Machine-learning estimates, not calculations

3C-SiC, Cd on C's site next to S on C's site / ML-estimated HSE06 / binding energy of the pair in charge state +1: 0.93 eV
wurtzite GaN, complex of one Cl atom in an interstitial position and an extra N atom between lattice sites at nearest-neighbour separation / surrogate HSE06 (remark: shallow levels aren't counted) / energy of the +1/0 transition above the valence band top: 1.92 eV
Ga2O3 in C2/m, -1 state of Re_Ga bound to a nearest-neighbour Ga vacancy, β-phase / surrogate HSE06 / migration energy: 3.17 eV
wurtzite ZnO, Ag_Zn-Ni_i pair / ML-predicted HSE06 / binding energy of the neutral pair: 2.17 eV
HfZrO4 in Pc, Fe_Zr-Fe_i pair, an ordered alloy / ML-HSE06 / binding energy (positive if they attract) (Fe_Zr(-3) + Fe_i(0) → Fe_Zr–Fe_i(-3)): 0.64 eV
monoclinic ZrO2, W atom occupying a Zr site beside a Sn atom occupying a Zr site / ML-estimated HSE06 (remark: shallow levels aren't counted) / energy of the -2/-3 transition above the valence band top: 5.16 eV
TiSi2, Au(Si) diffusing via V(Si), C54 / surrogate r2SCAN / rate-limiting migration barrier: 1.31 eV
hexagonal La2O3 in P-3m1, F-on-O substitution with the Cl_O substitutional defect as its nearest neighbour / ML-HSE06 / pair binding energy at total charge -2: 0.38 eV
α-quartz SiO2, nearest-neighbour configuration of the Li interstitial and Nb occupying one Si site / ML-predicted HSE06 / stabilization energy of the pair in Nb_Si(0) + Li_i(-1) → Nb_Si–Li_i(-1): 1.92 eV
ZnTe in F-43m, interstitially diffusing Co carrying total charge 0, zinc-blende / ML-predicted r2SCAN / hopping barrier for long-range diffusion: 0.29 eV
alpha-quartz GeO2 in P3121, nearest-neighbour configuration of S occupying one O site and one Zn atom in place of a host Ge atom / surrogate HSE06 / reaction energy gain for S_O(+2) + Zn_Ge(0) → S_O–Zn_Ge(+2): 4.51 eV
zinc-blende GaSb, Mg_Ga-Zr_Ga complex / ML-estimated HSE06 / binding energy of the pair in charge state 0: 0.24 eV